Within ML-RPBE, the (30-1) face of monoclinic Co<sub>5</sub>Al<sub>3</sub> in C2/c is found to have a RPBE adsorption energy of S of -1.8 eV.

amorphous B40N49H11 at 2.411 g/cm³ was studied in ML-r2SCAN (remark: a learned potential made the glass), where its static dielectric constant equals 6.4.

Within ML-r2SCAN, Al at infinite dilution in Au is found to have a solution energy relative to the elemental solute of -0.8 eV.

Within ML-r2SCAN, CaNi4AsP2 in P4/mmm is found to have a predicted band-gap energy of 0.0 eV.